# Machine-learning estimates for possibly hypothetical materials (not first-principles results)

compound & theory & electron barrier [eV] \\
\hline
scheelite-structured CaMoO4(112) covered by Au(111) & ML-r2SCAN+rVV10 with HSE06 band edges & 1.39 \\
W(110) on MgO(001) (rock salt structure) & ML-r2SCAN+rVV10 with HSE06 band edges & 3.28 \\
CuZn(110) on Mg2SiO4(100) (olivine structure) & ML-r2SCAN+rVV10 with HSE06 band edges & 3.43 \\
In2O3(0001) (corundum type) covered by TiAl(101) & ML-r2SCAN+rVV10 with HSE06 band edges & -0.74 \\
paratellurite-structured TeO2(101) covered by Cu(001) & ML-r2SCAN+rVV10 with HSE06 band edges & 1.52 \\
M′-fergusonite-structured YTaO4(010) covered by Ag(111) & ML-r2SCAN+rVV10 with HSE06 band edges & 1.19 \\
fluorite-structured CaF2(111) covered by Sb(0001) & ML-r2SCAN+rVV10 with HSE06 band edges & 4.31 \\
Zr-terminated orthorhombic perovskite-structured SrZrO3(101) covered by Bi(0001) & ML-r2SCAN+rVV10 with HSE06 band edges & 2.61 \\
bixbyite-structured Sc2O3(110) covered by Co(0001) & ML-r2SCAN+rVV10 with HSE06 band edges & 2.24 \\
antifluorite-structured Na2O(111) covered by Re(0001) & ML-r2SCAN+rVV10 with HSE06 band edges & 2.60 \\
In2O3(11−20) (corundum type) covered by Bi(0001) & ML-r2SCAN+rVV10 with HSE06 band edges & -0.42 \\
fluorite-structured ThO2(110) covered by Co(0001) & ML-r2SCAN+rVV10 with HSE06 band edges & 2.95 \\
rutile-structured ZnF2(110) covered by Tl(0001) & ML-r2SCAN+rVV10 with HSE06 band edges & 0.62 \\
Ca-terminated orthorhombic perovskite-structured CaZrO3(010) covered by CuAu(101) & ML-r2SCAN+rVV10 with HSE06 band edges & 2.45 \\
X2 oxyorthosilicate-structured Y2SiO5(001) covered by Cu(111) & ML-r2SCAN+rVV10 with HSE06 band edges & 3.39 \\
Si3N4(0001) (β-silicon nitride type) covered by Cr(110) & ML-r2SCAN+rVV10 with HSE06 band edges & 3.53 \\
lithiophosphate-structured Li3PO4(110) covered by Bi(0001) & ML-r2SCAN+rVV10 with HSE06 band edges & 5.10 \\
β-NaFeO2-structured LiGaO2(100) covered by Rh(001) & ML-r2SCAN+rVV10 with HSE06 band edges & 1.98 \\
rutile-structured MgF2(100) covered by Pb(001) & ML-r2SCAN+rVV10 with HSE06 band edges & 1.88 \\
Sn-terminated orthorhombic perovskite-structured CaSnO3(010) covered by Cd(0001) & ML-r2SCAN+rVV10 with HSE06 band edges & 1.11 \\
B-type pentoxide-structured Ta2O5(100) covered by Ni(001) & ML-r2SCAN+rVV10 with HSE06 band edges & 0.99 \\
Au(001) on GeO2(0001) (quartz structure) & ML-r2SCAN+rVV10 with HSE06 band edges & 0.61 \\
cubic perovskite-structured KTaO3(110) covered by Rh(001) & ML-r2SCAN+rVV10 with HSE06 band edges & 0.15 \\
Zr-terminated orthorhombic perovskite-structured SrZrO3(010) covered by Cu(001) & ML-r2SCAN+rVV10 with HSE06 band edges & 1.88 \\
rock salt-structured LiF(110) covered by Cr(110) & ML-r2SCAN+rVV10 with HSE06 band edges & 5.23 \\
Au(001) on BP(110) (zinc blende structure) & ML-r2SCAN+rVV10 with HSE06 band edges & 1.29 \\
rock salt-structured LiF(110) covered by Pd(111) & ML-r2SCAN+rVV10 with HSE06 band edges & 6.49 \\
rock salt-structured KBr(110) covered by V(110) & ML-r2SCAN+rVV10 with HSE06 band edges & 1.06 \\
TiO2-terminated cubic perovskite-structured BaTiO3(001) covered by Ru(0001) & ML-r2SCAN+rVV10 with HSE06 band edges & 0.16 \\
Re(0001) on KCl(110) (rock salt structure) & ML-r2SCAN+rVV10 with HSE06 band edges & 2.49 \\
orthorhombic perovskite-structured SrHfO3(001) covered by Ga(010) & ML-r2SCAN+rVV10 with HSE06 band edges & 1.79 \\
Pd(111) on Ti-ended CaTiO3(010) (orthorhombic perovskite structure) & ML-r2SCAN+rVV10 with HSE06 band edges & 1.00 \\